{"formula": "TiTcC2", "sg": "Pnma, No. 62", "case": "(103)-oriented surface", "xc": "ML-RPBE", "RPBE adsorption energy of O [eV]": -0.74}
{"formula": "NiTiO3 (nickel titanium trioxide)", "sg": "Ibca, No. 73", "case": "(111)-oriented surface", "xc": "an ML model of the study of adsorption in HSE06 (starting from r2SCAN's structures)", "ΔE_C* (HSE06) [eV]": 4.36}
{"formula": "CdAl2Te4", "sg": "Fddd", "case": "(112) surface", "xc": "ML-RPBE", "RPBE adsorption energy of N [eV]": 1.04}
{"formula": "La12Al3GaSi12", "sg": "R-3m, No. 166", "case": "(0001)-oriented surface", "xc": "ML-r²SCAN", "E_ads of OH (r2SCAN) [eV]": -1.86}